| crystal | space group | system | functional | remark | result |
|---|---|---|---|---|---|
| rhombohedral Ra2Be4Se5S | R-3 | at 300 K | ML-r2SCAN | - | isotopically pure κ_ph 1.48 W/m-K |
| tetragonal BaY2ZnS5 | I4/mcm | - | ML-r2SCAN | - | bulk modulus B_0 69 GPa |
| rhombohedral LaMg3Bi3 | R-3 | tellurium on the bismuth site (TeBi) | ML-HSE06 | further charges may be stable | E(0/+) - E_VBM 1.00 eV |
| GdB3S2O4 | P3m1 | - | ML-r2SCAN | - | electronic contribution to the dielectric constant from r2SCAN 4.03 |
| monoclinic InGa2Te3 | C2/m | - | ML-r2SCAN | - | effective mass of electrons 0.33 m0 |
| Sr4Ca4Cu6NiAg | P-3m1 | - | ML-r2SCAN | - | formation enthalpy -0.03 eV atom⁻¹ |
| cubic Th3TiS4 | Pm-3m | (100) surface plane | ML-RPBE | - | ΔE_OH* (RPBE) -1.66 eV |
| cubic CeEu2Zn33 | Pn-3 | - | ML-r2SCAN | - | shear modulus 54 GPa |
| MgAl2O4(100)/hexagonal BN(0001) stack | - | - | ML-r²SCAN+rVV10 with HSE06 band edges | - | valence band offset ΔE_v (positive if lower in the substrate) -2.44 eV |
| hexagonal Y10PdCd3 | P63/mmc | - | ML-r2SCAN | - | Drude plasma energy ħΩ_p 1.42 eV |
| rhombohedral BaPt2S3 | R-3m | vacancy on the sulfur sublattice (VS) | ML-DD-RSH-CAM | further charges may be stable | E(−/0) - E_VBM 1.94 eV |
| tetragonal TiRh4Al5 | P4/mmm | - | ML-r²SCAN, quasi-harmonic to first order | - | mean linear thermal expansion coefficient at 300 K from r2SCAN 8.8 ×10⁻⁶ K⁻¹ |
| BaCO3 | Pmmn | Rb on Ba's site, in the growth that favours it most | ML-r²SCAN with HSE06 band edges | further charges may be stable | energy of defect formation with the Fermi level at the gap centre -1.19 eV |
| a-Cu–In–Fe (66 at.% Cu, 20 at.% In and 14 at.% Fe) | - | - | ML-r2SCAN | a learned potential made the glass | mass density ρ_m 8.52 g/cm3 |
| Lu13H42C13Br2N4O2 | P-1 | - | ML-r2SCAN | - | hole effective mass m_p* 9.8 m0 |
| IrTi on amorphous SiO2 | - | - | ML-r2SCAN | a learned potential made the glass | unrelaxed W_ad 2.03 J/m^2 |